Machine-learning estimates, not calculations

With estimated HSE06, we obtain for a nearest-neighbor pair of interstitial Be and Mg in place of one Al atom in sapphire (Al2O3) a pair binding energy for a Fermi level at mid-gap of 1.21 eV.
Calculations on the first-neighbour pair formed by a single P atom replacing Al and N on the Al sublattice in wurtzite AlN with ML-estimated HSE06 (remark: shallow levels aren't counted) yield a location of ε(+3/+2) above the valence band edge of 0.97 eV.
Calculations on the S_O-Ta_Hf pair in polar orthorhombic HfO2 in Pca21 with ML-predicted HSE06 (remark: shallow levels aren't counted) yield a distance of the -4/-5 level below the conduction band of 0.37 eV.
Calculations on the As_B-S_N pair in BN in F-43m with ML-estimated HSE06 yield a fixed-charge binding energy for As_B(0) + S_N(+1) → As_B–S_N(+1) of 0.24 eV.
Calculations on a S substitutional adjacent to interstitial vanadium in C in Fd-3m with ML-HSE (remark: shallow levels aren't counted) yield a double donor level (1+/2+) below Ec of 4.01 eV.
Calculations on the Fe_Zr-V_Zr pair in charge state -3 in ZrO2 in P42/nmc (tetragonal) with estimated r2SCAN yield an activation energy for migration of 3.02 eV.
Calculations on substitutional Cl on the O sublattice next to Ta in place of one Y atom in bixbyite Y2O3 with surrogate HSE06 yield an association energy for Cl_O(0) + Ta_Y(0) → Cl_O–Ta_Y(0) of 0.93 eV.
Calculations on Ca on the Si site paired with a Si vacancy, q = +2 in Si (diamond-cubic) with surrogate r2SCAN yield a long-range migration barrier of 2.05 eV.
Calculations on a nearest-neighbor pair of a vacancy on the W site and a Mg atom occupying a W site in 2H-WS2 with ML-predicted HSE06 yield a binding energy (attraction positive) for Mg_W(0) + v_W(-1) → Mg_W–v_W(-1) of 1.92 eV.
Calculations on As_F + V_F complex in the +1 charge state in CaF2 in Fm-3m (fluorite-type) with ML-estimated HSE06 yield a migration barrier of 2.09 eV.
Calculations on one Ag atom in place of a host Mg atom immediately neighbouring one P atom in place of a host Mg atom in periclase (MgO) with ML-estimated HSE06 yield a binding energy (positive if they attract) (Fermi level at the conduction band's bottom) of 0.07 eV.
With surrogate HSE06, we obtain for Li on Ge's site next to Si on Ge's site in quartz-type GeO2 a pair binding energy for a Fermi level at the conduction band's bottom of 0.14 eV.
Calculations on the 1NN complex of a single Ni interstitial with a single In vacancy in bixbyite In2O3 with estimated HSE06 (remark: shallow levels aren't counted) yield a transition level above valence band (+1/-1) of 1.19 eV.
Calculations on the Cl_i-Cu_i complex in wurtzite ZnO in P63mc with ML-estimated HSE06 yield a binding energy for E_F pinned at the valence band's top of -0.79 eV.
With surrogate HSE06, we obtain for interstitial Mn beside substitutional P on the O sublattice in rutile SnO2 a fixed-charge binding energy (q = +5) of -1.01 eV.
Calculations on an extra K atom between lattice sites paired with K occupying one Si site at nearest-neighbour distance in α-quartz SiO2 with estimated HSE06 (remark: shallow levels aren't counted) yield a +1/0 thermodynamic level below the CBM of 6.79 eV.
Calculations on the nearest-neighbour pair of Cu occupying one Ga site and F substituting for As in zinc-blende GaAs in F-43m with estimated HSE06 (remark: shallow levels aren't counted) yield a transition level above valence band (0/-2) of 1.32 eV.
Calculations on a nearest-neighbor pair of Hf substituting for Mo and Be replacing a Mo atom in 2H-MoS2 in P63/mmc with estimated HSE06 yield a binding energy at E_F = the conduction band's bottom of -1.42 eV.
Calculations on the Mo_Si-Sn_Si complex in Si2N2O in Cmc21 with estimated HSE06 (remark: shallow levels aren't counted) yield a ε(+2/+1) measured down from the conduction band edge of 5.17 eV.
With ML-estimated HSE06, we obtain for Hf in interstitial configuration, q = +2 in germanium a migration enthalpy of 1.53 eV.
Calculations on the S_Si–V_Si complex [+2] in SiC in P63mc (4H) with ML-estimated r2SCAN yield an energy barrier for diffusion (excluding formation) of 5.96 eV.
Calculations on iron on the silicon site paired with yttrium at a silicon site in zircon-type ZrSiO4 with surrogate HSE06 yield a binding energy for Fe_Si(0) + Y_Si(-1) → Fe_Si–Y_Si(-1) of 0.32 eV.
Calculations on the C_O-Ge_Zr pair in Hf0.5Zr0.5O2 in hafnia's polar orthorhombic form, with Hf and Zr in alternate (001) planes with estimated HSE06 (remark: shallow levels aren't counted) yield an energy of the +6/+4 transition above the valence band top of 2.03 eV.
Calculations on Li on La's site next to a vacancy of La in hexagonal La2O3 with surrogate HSE06 yield a binding energy (positive if they attract) (Fermi level at the conduction band's bottom) of -0.5 eV.